# A fitted model's guesses for known or invented materials (not calculations)

## PdNi₂Ti [P4/mmm, No. 123]
ML-r2SCAN results
density: 9.05 g/cm³